Estimated by a model fitted to DFT

With ML-HSE06 hybrid DFT, we obtain for a substitutional Cd impurity at the Ga site neighboring an interstitial vanadium atom in wurtzite GaN a pair binding energy for Fermi energy at the conduction band edge (> 0 is attractive) of 0.67 eV.